Machine-learning estimates for materials that may not exist:

a-P₀.₅Si₀.₅S₁.₆₄N₀.₄₁/GaN interface
functional: ML-r²SCAN with hybrid band edges
remark: a learned potential made the glass; this method failed a lab check
ΔE_c (P₀.₅Si₀.₅S₁.₆₄N₀.₄₁ relative to GaN): 2.39 eV

a-Sm₀.₈Sc₀.₂O₁.₀₉N₀.₂₇/1L-WSe₂ interface
functional: ML-r²SCAN with hybrid band edges
remark: a learned potential made the glass; this method failed a lab check; 4f levels left out
ΔE_c (Sm₀.₈Sc₀.₂O₁.₀₉N₀.₂₇ relative to WSe₂): 2.30 eV

a-Si₀.₉Ba₀.₁O₁.₉/1L-WS₂ interface
functional: ML-r²SCAN with hybrid band edges
remark: a learned potential made the glass; this method failed a lab check
ΔE_c (Si₀.₉Ba₀.₁O₁.₉ relative to WS₂): 2.50 eV

a-HfO₁.₂₂N₀.₅₂/1L-WSe₂ interface
functional: ML-r²SCAN with hybrid band edges
remark: a learned potential made the glass; this method failed a lab check
ΔE_c (Hf₁O₁.₂₂N₀.₅₂ relative to WSe₂): 1.23 eV